Estimated by a model fitted to DFT

We ran ML-predicted r2SCAN+rVV10 on YPd3(111) covered by LiPb(01-12) and found that its work of separation is 1.88 J/m².
When AlF3(01-12) covered by TiTc(100) is calculated with ML-predicted r2SCAN+rVV10 (remark: this method failed a lab check: work of separation), the work of separation is 0.73 J/m².